Provenance: each value below was estimated by a machine-learned model emulating the named method, and none was calculated or measured. Some random noise has been added.

The estimated HSE06 prediction for the binding energy (separated minus paired, all defects neutral) of one Zr atom in place of a host Ge atom in the first coordination shell of Ta at a site normally held by Ge in germanium is about 1.60 eV.
Going by estimated HSE06, the pair binding energy for interstitial Mn directly beside an extra Ru atom between lattice sites in silicon (remark: all defects neutral) should be 1.13 eV.
In estimated HSE06, the binding energy associated with an extra Nb atom between lattice sites as a nearest neighbour of an interstitial N atom in germanium (remark: all defects neutral) is about 1.90 eV.
With exchange and correlation described by estimated HSE06, the pairing energy (isolated neutral defects minus neutral pair, positive if bound) for Ni at an interstitial site as a nearest neighbour of the Fe_i defect in silicon is about 1.1 eV.
Based on estimated HSE06, the neutral-pair binding energy for one H atom in an interstitial position and the Br-on-Si substitution side by side in SiGe, ordered as zinc blende (the real alloy is random) is estimated at 2.0 eV.
Estimated HSE06 puts the sequential binding energy (energy with which the preformed neutral cluster holds one further neutral interstitial) for the W interstitial added to a vacancy decorated with four N on adjacent substitutional sites in silicon at -0.2 eV.
